{"compound": "Ti₃Ge(110) on Sb₂Te₃(0001)", "method": "ML-r2SCAN+rVV10", "remark": "this method failed a lab check", "ideal work of separation (W_sep) [J/m²]": 1.90}
{"compound": "NdTe(100) on IrO₂(110)", "method": "ML-r2SCAN+rVV10", "remark": "this method failed a lab check", "ideal work of separation (W_sep) [J/m²]": 3.17}